Surrogate-model predictions for materials that may not exist (not simulated directly).

Calculations on BeZnSe2 (P1) with ML-DFT-r2SCAN yield an electronic permittivity by r2SCAN of 6.02. With ML-r²SCAN with HSE06's shift, we obtain for amorphous 57.5Y2O3-42.5GeO2 (mol%) (remark: a learned potential made the glass; this method failed a lab check) a predicted Tauc gap of 5.08 eV. Calculations on amorphous 38.2SiO2-34.7SrO-15.6Al2O3-11.6HfO2 (mol%) with ML-DFT-r2SCAN (remark: a learned potential made the glass) yield a predicted gap with tail states of 4.34 eV. With ML-r²SCAN+rVV10, we obtain for amorphous Zr48Te52 (remark: a learned potential made the glass) a density of 6.13 g/cm³. With ML-DFT-r2SCAN, we obtain for Cs3NbGe4 (Pmmn) (at 300 kelvin) an isotopically pure lattice thermal conductivity of 0.57 W/(m K). With ML-DFT-r2SCAN, we obtain for a (001)-oriented Nb20V8In3Ni3Mo6 surface (Cm) a surface energy of 2.21 J/m2. Calculations on Mg vacancy in Ca4Mg2O7 (Pnnm) with ML-r²SCAN with HSE06 band edges (remark: further charges may be stable) yield a transition level above valence band (0/-1) of 1.19 eV. Calculations on GaMoTe2 (P-1) with ML-DFT-r2SCAN yield a predicted band gap of 0.00 eV. With ML-DFT-r2SCAN, we obtain for Sc3CoNi (Pmmn) a predicted band gap of 0.00 eV. With ML-RPBE, we obtain for a (201)-oriented La2GaSn surface (Pnma) an adsorption energy of CO by RPBE of -1.31 eV. Calculations on amorphous Fe67Co15B8Al10 with ML-DFT-r2SCAN (remark: a learned potential made the glass; the modulus is about 15% above a fully relaxed glass's) yield a Young's modulus of 151 GPa. Calculations on the amorphous hafnium oxide/Ta3Ti interface with ML-DFT-r2SCAN (remark: a learned potential made the glass; this method failed a lab check) yield an effective work function of 3.67 eV. With ML-r²SCAN+rVV10, we obtain for copper indium sulfide (101) (I-42d) covered by iridium (100) (Fm-3m) (remark: this method failed a lab check) a work of separation of 2.57 J/m². With ML-HSE06 on a learned potential's paths, we obtain for diffusion of interstitial oxygen in terbium sesquioxide (P3221) (ion charge: 3, path: the easiest) a migration barrier of 1.04 eV. Calculations on Ga9Sb8N (Cm) with ML-DFT-r2SCAN yield a bulk modulus of 56 GPa. Calculations on a (101)-oriented Nb3Mo2AsS13 surface (P1) with ML-r²SCAN+rVV10 yield a surface energy of 0.35 J/m2. With ML-r²SCAN+rVV10, we obtain for a-Si7B4C74N15 (density 2.788 g/cm³) (remark: a learned potential made the glass) a formation energy of 0.29 eV/atom. Calculations on Sc and Nb on each other's sites in ScNbO4 (P2/c) (charge: 0) with ML-DFT-r2SCAN yield an energy to exchange two nearby atoms of 0.84 eV. Calculations on a (010) slab of MoO(SeO4) (P-1) (from the bulk band edges) with ML-r²SCAN+U yield an ionization potential of 7.63 eV. Calculations on NbGa3 in contact with indium phosphide (110) with ML-DFT-r2SCAN yield an interface energy of 1.08 J/m². With ML-r²SCAN+rVV10, we obtain for molybdenum disulfide (0001) (R3m) covered by niobium carbide (100) (Fm-3m) (remark: this method failed a lab check) a work of separation of 0.70 J/m². With ML-DFT-r2SCAN, we obtain for MoPt2Si3 in contact with O-terminated diamond (110) an interface energy of -2.18 J/m². With ML-DFT-r2SCAN, we obtain for NaAgAl2Se4 (I-4) a bulk modulus of 46.5 GPa. With ML-DFT-r2SCAN, we obtain for Ta4ZnSb2O16 (Pm) a formation energy of -2.48 eV/atom.